Estimated by a model fitted to DFT

I4/mmm TiAl$_{3}$ (001) grown on Pca2$_{1}$ ZrO$_{2}$ (100)
functional: ML-r²SCAN+rVV10
remark: this method failed a lab check: work of separation
interfacial work of separation: 1.75 J/m2

P6/mmm VB$_{2}$ (10$\bar{1}$1) grown on P6$_{3}$/mmc AlTi$_{4}$N$_{3}$ (0001)
functional: ML-r²SCAN+rVV10
interfacial work of separation: 4.97 J/m2

Pbcn FeAl$_{3}$Si$_{2}$ (001) grown on Im$\bar{3}$m Mo (110)
functional: ML-r²SCAN+rVV10
interfacial work of separation: 4.32 J/m2

Fd$\bar{3}$m LaPt$_{2}$ (110) grown on F$\bar{4}$3m InSb (110)
functional: ML-r²SCAN+rVV10
remark: this method failed a lab check: work of separation
interfacial work of separation: 1.78 J/m2